Surrogate-model predictions

Formula, Space group, System, Theory, Result
monoclinic ZrO2, -, Ta_Zr substitution next to a N interstitial, ML-HSE06, binding energy (positive if they attract) (Ta_Zr(+1) + N_i(-1) → Ta_Zr–N_i(0)) 0.42 eV
4H-SiC, -, complex of interstitial Ni and the Ti-on-Si substitution at nearest-neighbour separation, ML-HSE06, equilibrium binding energy at the valence band's top 0.46 eV
fcc Au, -, Co_Au with a neighbouring V_Au, estimated r2SCAN, hopping barrier for long-range diffusion 0.65 eV
h-BN, P63/mmc, As in place of one B atom next to substitutional C on the B sublattice, surrogate HSE06, stabilization energy of the pair in As_B(+2) + C_B(+1) → As_B–C_B(+3) -1.97 eV
CuAu-I ordered InGaAs2, P-4m2, "Cu atom at an interstitial site beside Mg on the Ga site, an ordered alloy", ML-HSE06, binding energy (positive if they attract) (Fermi level at the conduction band's bottom) 0.44 eV
sinoite (Si2N2O), -, W on Si's site next to interstitial Li, ML-HSE06, binding energy associated with W_Si(-1) + Li_i(-1) → W_Si–Li_i(-2) 0.72 eV
monoclinic HfO2, -, complex of a hafnium vacancy and a cobalt interstitial, ML-predicted HSE06, binding energy (attraction positive) for v_Hf(-4) + Co_i(+2) → v_Hf–Co_i(-2) 4.19 eV
β-Si3N4, P63/m, nearest-neighbour pair of a single Na atom replacing Si and substitutional Re on the Si site, ML-HSE06, binding energy (positive if they attract) (Na_Si(-3) + Re_Si(-1) → Na_Si–Re_Si(-4)) -1.09 eV